formula & symmetry & method & G [GPa] \\
\hline
scandium titanium tin nitride (ScTi$_{3}$Sn$_{2}$N$_{2}$) & P3m1, trigonal & ML-r²SCAN & 84 \\
Bi$_{2}$Ni$_{2}$Co$_{6}$Sn$_{11}$Te$_{11}$ & P$\bar{1}$, triclinic & ML-GGA-PBEsol & 50 \\
Y-Ca-Al compound YCaAl & P$\bar{6}$2m, hexagonal & ML-r²SCAN & 31.0 \\
zirconium carbide (Zr$_{7}$C$_{2}$) & P$\bar{3}$m1, trigonal & ML-r²SCAN & 43.4 \\